| Crystal | Method | Remark | Work of separation [J/m²] |
|---|---|---|---|
| PrMg2(110)/t-ZrO2(001) interface, fit 3 | ML-r2SCAN+rVV10 | this method failed a lab check | 1.68 |
| NiS(11-20)/RbN3(100) interface | ML-r2SCAN+rVV10 | this method failed a lab check | 0.42 |
| R-3m Ba3Nb2O8(0001) on Pm-3m BaZrO3(100) | ML-r2SCAN+rVV10 | this method failed a lab check | 1.25 |
| LaSb(100)/cubic ZrO2(111) interface, fit 2 | ML-r2SCAN+rVV10 | this method failed a lab check | 0.71 |
| NaF(100)/MgCN2(11-20) interface | ML-r2SCAN+rVV10 | this method failed a lab check | 0.52 |
| CaF2(110)/ZnFe2O4(100) interface | ML-r2SCAN+rVV10 | this method failed a lab check | 1.17 |
| LaPt2(100)/t-ZrO2(101) interface | ML-r2SCAN+rVV10 | this method failed a lab check | 1.59 |
| BaZrN2(001)/cubic CdS(100) interface | ML-r2SCAN+rVV10 | this method failed a lab check | 1.14 |
| Sr3P2O8(0001)/ZrGeTe4(010) interface | ML-r2SCAN+rVV10 | this method failed a lab check | 0.25 |
| YAlO3(001)/Ta(110) interface | ML-r2SCAN+rVV10 | this method failed a lab check | 2.55 |
| TaN(11-20) [P-62m]/AlGaN2(100) [wurtzite (11-20)] interface, fit 2 | ML-r2SCAN+rVV10 | this method failed a lab check | 1.77 |
| YPd3(100)/ZrGe(001) interface | ML-r2SCAN+rVV10 | this method failed a lab check | 3.29 |